Estimates, from a fitted model

Columns: ML-estimated elastic constant c11 [GPa]; ML-estimated room-temperature thermal conductivity [W/m·K]; ML-estimated volume modulus [GPa]; ML-estimated Debye characteristic temperature [kelvin]
ZnSr3Nb2O9: 238 2.09 146 401
HoO2B2C: 337 6.6 134 517
NbCr2SiIr: 365 7.4 225 418
IrSmF6 (space group R-3): 40.1 1.37 21.2 214
RhFeF5: 100 2.50 52 330
Ti1.14Cr0.86: 219 13.8 141 442
Ni2Ge: 233 22.0 178 339
Hf0.8Y0.2O1.909 (space group Fm-3m): 382 2.02 187 460
Ga6MnY4As6: 125 6.1 75 276
RbK2TeIBr6: 20.3 0.346 12.8 125
K0.9Cs0.1LiSO4: 56 1.36 32.2 375
CeB5.7O0.3: 459 23.6 188 699
VGe2: 260 10.2 135 492
V3TlLi21N13: 146 4.21 76 591
Si3.03Ge0.01Al0.88Nb0.08: 151 20.5 94 526
Co0.92Cu0.08AgO2.06 (space group P6_3/mmc): 263 7.0 169 360
Ga0.9Sc0.1As: 109 7.2 72 324
Pr0.96La0.04: 49.1 9.0 29.2 151
Sn2Os: 218 19.2 138 280
AlVO4: 253 4.45 120 645
ordered Sr0.25Ca0.75F2: 146 4.18 78 460
Fe0.62Ni0.38: 154 69 129 370
Al2TeO6: 349 28.0 232 808
Sb6.8Mo3S0.2: 184 4.35 116 288